# Surrogate-model predictions (not simulated directly)

Calculations on the point defect Ti_Mg in Cd₇MgTe₈ in No. 216 with ML-HSE (remark: further charges may be stable) yield a trap level Et − Ev (+/0) of 0.91 eV.